Estimates, from a fitted model

Columns: ML-estimated bandgap [eV]; ML-estimated fusion temperature [K]
AlSbSSe3 1.8 887
HfZrO3.92S0.08 5.0 2619
Zn0.5999Ca0.4O 4.0 1896
SrTl6In6Se5O14 2.3 1130
Rb4Sn3PbCl12 2.8 619
Al2Cs2O7Sb2 4.2 1259
TmP2BiS8 1.8 1090
Cs3Nb2AsO11 3.7 1170
Au0.1675Ni0.5025Se2 0.52 897
Mn3Cd2SiSe4S6 1.9 1073
BaGa0.2In1.8Se4 2.5 1281
GaCuSe0.92S1.08 2.1 1357
Sr3Ge0.3Sn0.7Bi2Se8 0.9 1208
Rb4(ZrSe5)3 1.8 1063
AgCdSbS3 1.9 897
LiSe2Sb3P2 [P-4m2] 0.9 796
Zn2SiGeP4 2.0 1505
GaAs0.02P0.98 2.2 1648
Ho0.1La1.9Se3 1.7 1947
FeSbPb2O6 2.0 1441
Ba3P2S9 3.6 1296
Ba0.97Ag0.03F2 6.0 1516
Ba2YAlTe5 1.5 1444
InGa3P4 2.2 1450